Neural-network predictions for possibly hypothetical materials.

Formula & Symmetry & System & Functional & Remark & Result \\
\hline
MgSc4Fe6PtO17 & P21 & - & ML-r²SCAN+U & - & distance to the next valence band of its spin 0.024 eV \\
RbNa2YSi6O15 & Imma & at 300 K & ML-r²SCAN & - & four phonon percent of heat carrying phonons scattering 16.0 \\
Cu1 Mn1 Rh2 Ru2 Ti2 & P$\bar{4}$m2, No. 115 & - & ML-r²SCAN & - & reflectance (550 nm) 57.1 % \\
Ru(0001) on MgF$_{2}$(101) & - & - & ML-r²SCAN+rVV10 & this method failed a lab check & contact angle 143 degrees \\
CdBeSe2 & P41212 & - & ML-r²SCAN+rVV10 and r²SCAN & - & electron polaron binding 18 meV \\
Al2 As4 Ba2 Ca1 & C2/m, No. 12 & point defect Si$_{Al}$, under the most favorable growth conditions for the defect & ML-r²SCAN+rVV10 with HSE06 band edges & further charges may be stable & formation energy with Fermi level at valence band top (charge +1) 0.35 eV \\
Zr(0001)/BaAl$_{2}$Te$_{4}$(100) interface & - & - & ML-r²SCAN+rVV10 & - & shortest distance across 2.84 Å \\
Cu1 P1 Sr1 Te3 & P2$_{1}$/m, No. 11 & - & ML-r²SCAN+rVV10 & - & elastic constant (C13) 24 GPa \\
Ir1 Sc2 Zr1 & P4/mmm, No. 123 & - & ML-r²SCAN & - & reflectance (dip in reflectance) 41.4 % \\
1:2 ordered perovskite barium nickel niobate & - & - & ML-r²SCAN & - & volume 13.5 Å³/atom \\
F6 Fr2 Mn1 & P$\bar{3}$, No. 147 & - & ML-r²SCAN+U & - & vibrational free energy (50 K) 44.5 meV/atom \\
Bi7 In4 Ru3 Sc2 Sr3 & P$\bar{4}$m2, No. 115 & - & ML-r²SCAN+rVV10 & - & longitudinal sound speed 3.33 km/s \\